Machine-learning estimates, not calculations

At the ML-estimated r²SCAN+rVV10 level, Rb$_2$HgO$_2$ (110) (I4/mmm)/Au$_2$O$_3$ (010) (Fdd2) shows a work of separation of 1.9 J/m².

According to ML-estimated r²SCAN+rVV10, PdSe (001) (P4$_2$/mbc)/GdTaO$_4$ (001) (P2/c) has a work of separation of 0.5 J/m².